Formula; Symmetry; Case; Functional; Remark; Result
MnGa2Se4; Ima2; -; ML-r2SCAN+U and HSE06; -; optical index n 2.52
TlGa3O6; Pna2_1; -; ML-r2SCAN; -; volume per atom 11.4 Å^3/atom
Ca2MgZn2P4; P-6; -; ML-r2SCAN; -; interband ε_2 at 1 eV 0.64
RhGeTe4; Cmce; -; ML-r2SCAN; -; interband ε_2 at 1.25 eV 28.8
In4Sb3As; I-42m; antimony-on-indium antisite defect (SbIn); ML-HSE06; further charges may be stable; (+1/0) CTL below the CBM 0.00 eV
Cr(NH3)4IO2; C2/m; -; ML-r2SCAN+U+rVV10; -; valence-band separation E_v1 − E_v2 within the VBM spin channel 0.075 eV
Y6IrSb2; P-62m; -; ML-r2SCAN+rVV10; -; Fermi-level density of states 0.517 per eV per atom
Sc4Pd2Ni; R-3m; -; ML-r2SCAN; -; Fermi-level density of states 0.656 per eV per atom
Sc7AgSnTe8Se4; C2/c; temperature: 300 K; ML-r2SCAN+rVV10; -; lattice thermal diffusivity 0.64 mm²/s
Na2MgSnSe4; I-42m; -; ML-r2SCAN with spin–orbit coupling; -; r2SCAN band gap with spin-orbit coupling 1.97 eV
YGa2/zinc oxide (000-1) Schottky junction; -; -; ML-r2SCAN with HSE06 band edges; this method failed a lab check; Schottky barrier Φ_p 2.59 eV
glassy Na0.08Ge0.16As0.22Se0.54; -; -; ML-r2SCAN+rVV10; a learned potential made the glass; bond length averaged over all bonds 2.454 Å
MgCdTiO4; Imma; temperature: 300 K; ML-r2SCAN+U; -; lattice thermal conductivity at a crystallite size of 100 nm 3.76 W/m·K
CoGaCr4Se8; P-1; -; ML-r2SCAN; -; Young's modulus 86 GPa
P12H22Cl2CoLa2O12; P-1; -; ML-r2SCAN+U+rVV10; -; saturation magnetic polarisation J_s 0.042 T
K2Pt2In; C2/c; -; ML-PBEsol; -; volume per atom 25.1 Å^3/atom